Estimates from a network trained on simulations for real and hypothetical materials (not calculations):

ML-HSE06 on a learned potential's paths run on BeSiP₂ in P4̄m2, #115, vacancy-mediated beryllium self-diffusion, ion charge: 2, path: the easiest finished: migration barrier = 2.4 eV
ML-r²SCAN on a learned potential's paths run on calcium nickel antimonide CaNi₂Sb₂ in I4/mmm, #139, interstitial calcium (Caᵢ) diffusion, path: the easiest finished: migration barrier = 0.4 eV
ML-r²SCAN on a learned potential's paths run on lanthanum yttrium thulium oxide La₁₂Y₃TmO₂ in Amm2, #38, interstitial lanthanum (Laᵢ) diffusion, path: the easiest finished: migration barrier = 0.3 eV
ML-r²SCAN on a learned potential's paths run on calcium oxide CaO in Fm3̄m, #225, interstitial calcium (Caᵢ) diffusion, ion charge: 2, path: the easiest finished: migration barrier = 0.8 eV
ML-HSE06 on a learned potential's paths run on CaS in Fm-3m, S migration by the vacancy mechanism, charge: -2, path: the easiest finished: migration barrier = 2.0 eV
ML-r²SCAN on a learned potential's paths run on La₄RuZn₃ intermetallic in I4/mmm, #139, interstitial zinc (Znᵢ) diffusion, path: the easiest finished: migration barrier = 0.3 eV
ML-r²SCAN on a learned potential's paths run on spinel ZnCo₂O₄, vacancy-mediated zinc self-diffusion, ion charge: 2, path: the easiest finished: migration barrier = 0.7 eV
ML-r²SCAN on a learned potential's paths run on Na₂Cu(NO₃)₄ in P2₁/c, #14, interstitial sodium (Naᵢ) diffusion, ion charge: 1, path: the easiest finished: migration barrier = 0.5 eV
ML-r²SCAN+rVV10 on a learned potential's paths run on La₈Al₄Si₄I₅ in P3m1, #156, interstitial lanthanum (Laᵢ) diffusion, path: the easiest finished: migration barrier = 1.1 eV
ML-r²SCAN on a learned potential's paths run on B-type Tb₂O₃, vacancy-mediated oxygen self-diffusion, ion charge: -2, path: the easiest finished: migration barrier = 0.6 eV
ML-r²SCAN+rVV10 on a learned potential's paths run on CdGaSbS in R3m, #160, interstitial cadmium (Cdᵢ) diffusion, ion charge: 2, path: the easiest finished: migration barrier = 0.3 eV
ML-r²SCAN on a learned potential's paths run on Fe₃Co₃TeO in I4mm, #107, vacancy-mediated iron self-diffusion, path: the easiest finished: migration barrier = 1.0 eV
ML-HSE06 on a learned potential's paths run on lithium copper oxide LiCuO₂ in C2/c, #15, vacancy-mediated copper self-diffusion, ion charge: 2, path: the easiest finished: migration barrier = 1.3 eV
ML-r²SCAN+rVV10 on a learned potential's paths run on francium lithium zinc sulfide FrLiZnS₂ in I4̄m2, #119, interstitial sulfur (Sᵢ) diffusion, path: the easiest finished: migration barrier = 0.4 eV
ML-r²SCAN on a learned potential's paths run on iron germanide Fe₃Ge in Pm3̄m, #221, vacancy-mediated iron self-diffusion, path: the easiest finished: migration barrier = 1.0 eV
ML-r²SCAN+rVV10 on a learned potential's paths run on potassium selenide K₂Se₅ in Cmcm, #63, vacancy-mediated selenium self-diffusion, ion charge: 2, path: the easiest finished: migration barrier = 0.6 eV
ML-r²SCAN+rVV10 on a learned potential's paths run on Ge(NH₂)₂F₂ in C2/m, #12, interstitial germanium (Geᵢ) diffusion, ion charge: 2, path: the easiest finished: migration barrier = 0.7 eV
ML-r²SCAN on a learned potential's paths run on Sr2Mg3Se2S3 in I-4, Mg migration by the interstitial mechanism, charge: 2, path: the easiest finished: migration barrier = 0.6 eV
ML-HSE06 on a learned potential's paths run on ScGaO3 in Pnma, Sc migration by the vacancy mechanism, charge: 3, path: the easiest finished: migration barrier = 2.8 eV
ML-r²SCAN+rVV10 on a learned potential's paths run on mercury gallium sulfide Hg₂Ga₂S₅ in C2, #5, vacancy-mediated gallium self-diffusion, ion charge: 2, path: the easiest finished: migration barrier = 1.3 eV
ML-r²SCAN+U on a learned potential's paths run on lanthanum iron oxide LaFeO₃ in Pnma, #62, vacancy-mediated lanthanum self-diffusion, ion charge: 3, path: the easiest finished: migration barrier = 3.3 eV
ML-r²SCAN on a learned potential's paths run on In₆Sn₂Bi intermetallic in C2/c, #15, interstitial indium (Inᵢ) diffusion, path: the easiest finished: migration barrier = 0.2 eV
ML-HSE06 on a learned potential's paths run on YSn₂AuSe₂S₃ in P2₁/c, #14, interstitial sulfur (Sᵢ) diffusion, path: the easiest finished: migration barrier = 0.7 eV
ML-r²SCAN on a learned potential's paths run on LaSc₅Rh₄ intermetallic in P4/mmm, #123, interstitial lanthanum (Laᵢ) diffusion, path: the easiest finished: migration barrier = 0.4 eV